Calculated results with some random noise added

monoclinic ZrO2, vacant Zr site
functional: approximate HSE06
remark: the host may rearrange around v_Zr(0); the host may rearrange around v_Zr(-1); v_Zr can rearrange into a lower defect
transition level above valence band (0/-1): 2.48 eV

HfO2 in Pca21, H_i interstitial beside substitutional Y on the Hf sublattice
functional: approximate HSE06
ε(0/-2) − E_V: 4.13 eV

hexagonal GaN, S_N substitutional defect and one Sn atom in place of a host Ga atom side by side
functional: approximate HSE06
location of ε(+2/+1) above the valence band edge: 3.1 eV

wurtzite ZnO in P63mc, vacant Zn site directly beside Li substituting for Zn
functional: approximate HSE06
ε(0/-1) − E_V: 0.81 eV

Hf0.5Zr0.5O2 in hafnia's polar orthorhombic form, with Hf and Zr in alternate (001) planes, nearest-neighbor pair of Mg replacing a Hf atom and Ga substituting for Hf
functional: approximate HSE06
remark: some electrons of Ga_Hf–Mg_Hf(-5) may be the host's own; Ga_Hf–Mg_Hf(-5) may not be converged; the host may rearrange around Ga_Hf–Mg_Hf(-5)
location of ε(-3/-5) above the valence band edge: 5.13 eV

bulk hexagonal BN, C at a site normally held by N as a nearest neighbour of one O atom in place of a host N atom
functional: approximate HSE06
remark: at or just beyond a band edge in HSE06
ε(0/-1) referenced to the valence band edge: 5.26 eV

β-Si3N4, complex of C replacing a N atom and Ge in place of one Si atom
functional: approximate HSE06
energy of the +1/0 transition above the valence band top: 1.02 eV